tetragonal Hf5Sc15Co3Sb12Ru [No. 129], (001) face / ML-r2SCAN+rVV10 / work function Φ: 3.47 eV
La2IrAgAu [P4/nmm] / ML-r²SCAN / incompressibility: 74 GPa
orthorhombic YWO3 [No. 62] / ML-r2SCAN+U and HSE06 / high-frequency dielectric constant: 5.56
strontium stannate/BiAlO3 heterostructure grown on LaAlO3(001) / an ML model of a dielectric-dependent hybrid + spin-orbit coupling (remark: this method failed a lab check) / valence band offset of the first layer with respect to the second layer: -1.44 eV
orthorhombic HfPdGe [No. 62], (210) face / ML-RPBE / RPBE-calculated sulfur adsorption energy ΔE_S*: -1.74 eV
Sr36.4Al9Sc1.9O52.7 glass / an ML model of a learned potential / mass density (ρ): 4.12 g/cm^3
two-layer SiAs2Te4 slab / ML-r2SCAN+rVV10 (remark: this method failed a lab check) / reversible work of separation per unit interface area: 0.341 J m⁻²
Ga25.7Zn17.9O56.4 glass / ML-r2SCAN+rVV10 (remark: a learned potential made the glass) / formation energy per atom (E_form): -1.84 eV per atom
orthorhombic KUNbO6 [No. 62] / ML-r²SCAN / direction-averaged phonon thermal conductivity of the isotopically pure crystal at room temperature from the Boltzmann transport equation with r2SCAN: 1.33 W/(m K)
dizirconium silicide (101) contact to Ca3SiO(001) / ML-r2SCAN+rVV10 with HSE06 band edges (remark: this method failed a lab check) / n-type barrier height: 0.60 eV
orthorhombic MgSnAsP [No. 24], point defect V_P / ML-r2SCAN+rVV10 with HSE06 band edges (remark: further charges may be stable) / (+/0) level relative to the valence band maximum: 0.63 eV
zirconia with a Ta3Ti metal gate / ML-r²SCAN (remark: a learned potential made the glass) / unrelaxed work of adhesion: 4.03 J m⁻²
Si–Ca–Y–O–N glass (22.3 at.% Si, 14 at.% Ca, 7.4 at.% Y, 29.9 at.% O and 26.5 at.% N) / ML-r2SCAN+rVV10 (remark: a learned potential made the glass) / Young's modulus E: 112 GPa
amorphous Si93Sc7 oxide / ML-r²SCAN (remark: a learned potential made the glass) / formation energy per atom (ΔEf): -2.96 eV per atom
monolayer tin monoxide/niobium carbide (100) interface / ML-r2SCAN+rVV10 / rigid work of separation: 0.66 J m⁻²
amorphous Ge56Zr44 oxide / ML-r2SCAN+rVV10 (remark: a learned potential made the glass) / mass density (ρ): 4.68 g/cm^3
tetragonal ZnSc2Te4 [No. 82] / ML-r2SCAN and r2SCAN+rVV10 / static dielectric constant: 12.1
monoclinic ordered W0.5Mo0.5O3 [No. 11] / ML-r2SCAN+rVV10 / incompressibility: 62 GPa
orthorhombic CaCl2·2H2O [No. 60] / ML-r²SCAN (remark: without LO-TO splitting) / ω_max(Γ): 3670 cm^-1
monoclinic C4H12As2O13Si6 [No. 15] / ML-r2SCAN+rVV10 / effective hole mass: 11.7 mₑ
I4/mcm Pt3Ge(101) on Pnnm OsSb2(101) / ML-r2SCAN+rVV10 with HSE06 band edges (remark: this method failed a lab check) / n-type barrier height: 0.45 eV
CuGeSiS glass (atomic ratio Cu:Ge:Si:S = 24:13:8:55) / ML-r2SCAN+rVV10 (remark: a learned potential made the glass) / Young's modulus E: 35.4 GPa
monoclinic KHg3F7 [No. 12], (20-1) face, from the bulk band edges / ML-HSE06 / ionization potential (IP): 8.38 eV
Te14.7Ta12.5Bi4.8O67.9 glass / ML-r2SCAN+rVV10 (remark: a learned potential made the glass) / Young's modulus E: 60 GPa